Surrogate-model predictions

Within surrogate r2SCAN+rVV10, NiMnSb(100) covered by Co2MnAl(111) is found to have a work of separation of 3.9 J/m².

β-Co(111) covered by YCu5(0001) was studied in surrogate r2SCAN+rVV10, where its work of separation equals 3.7 J/m².

Within surrogate r2SCAN+rVV10, GeSe(100) covered by Ba2Bi2O5(100) is found to have a work of separation of 0.5 J/m².

hexagonal MoTe2(0001) covered by FePt(100) was studied in surrogate r2SCAN+rVV10 (remark: this method failed a lab check: work of separation), where its work of separation equals 1.3 J/m².

Ta5N6(0001) covered by HfB12(111) was studied in surrogate r2SCAN+rVV10, where its work of separation equals 4.2 J/m².

Within surrogate r2SCAN+rVV10, I4/mmm In(110) on P-3m1 BaMg2P2(0001) (remark: this method failed a lab check: work of separation) is found to have a work of separation of 0.7 J/m².

Within surrogate r2SCAN+rVV10, NiAl(110) covered by AlTi4N3(0001) is found to have a work of separation of 4.5 J/m².

W(110) on Sn-terminated Zr2SnC(0001) was studied in surrogate r2SCAN+rVV10 (remark: this method has passed no lab check, and failed one on pairs that react), where its work of separation equals 3.6 J/m².

BaO2H2(001) covered by hexagonal YSi2(11-20) was studied in surrogate r2SCAN+rVV10 (remark: this method failed a lab check: work of separation), where its work of separation equals 0.8 J/m².

Within surrogate r2SCAN+rVV10, Bi12SiO20(100) covered by Ba2ZrS4(001) is found to have a work of separation of 0.7 J/m².

Pm-3m FeNi3(111) on P42/nmc HfO2(001) was studied in surrogate r2SCAN+rVV10 (remark: this method failed a lab check: work of separation), where its work of separation equals 1.5 J/m².

P-6m2 NbN(10-10) on P4/mmm MnIr(110) was studied in surrogate r2SCAN+rVV10, where its work of separation equals 3.1 J/m².

Within surrogate r2SCAN+rVV10, CuBSe2(110) covered by cubic La(100) (remark: this method failed a lab check: work of separation) is found to have a work of separation of 1.7 J/m².

KO(111) covered by Fe3Si(100) was studied in surrogate r2SCAN+rVV10 (remark: this method failed a lab check: work of separation), where its work of separation equals 0.4 J/m².

Sn(100) on Na2O(110) was studied in surrogate r2SCAN+rVV10 (remark: this method failed a lab check: a work of adhesion's change between two substrates), where its work of separation equals 1 J/m².

Ni3Se2(01-12) covered by Ni3S2(10-11) was studied in surrogate r2SCAN+rVV10, where its work of separation equals 0.9 J/m².

Within surrogate r2SCAN+rVV10, ZrTe3(10-1) covered by NbGe2(10-10) is found to have a work of separation of 1.6 J/m².

Within surrogate r2SCAN+rVV10, Sr3P4(100) covered by YP(100) (remark: this method failed a lab check: work of separation) is found to have a work of separation of 1.2 J/m².

Within surrogate r2SCAN+rVV10, Ca3SnO(110) covered by β-Co(100) (remark: this method failed a lab check: work of separation) is found to have a work of separation of 1.7 J/m².

Within surrogate r2SCAN+rVV10, AuSn(10-11) covered by Cu15Si4(100) is found to have a work of separation of 2 J/m².

MnF2(101) covered by Na2PtO2(010) was studied in surrogate r2SCAN+rVV10, where its work of separation equals 1 J/m².

Within surrogate r2SCAN+rVV10, BeSe(111)A covered by cubic La(111) (remark: this method failed a lab check: work of separation) is found to have a work of separation of 1.8 J/m².

Within surrogate r2SCAN+rVV10, NbAu2(10-11) covered by ScB12(100) is found to have a work of separation of 3 J/m².

Within surrogate r2SCAN+rVV10, ScPt3(100) covered by VTc(100) is found to have a work of separation of 5.3 J/m².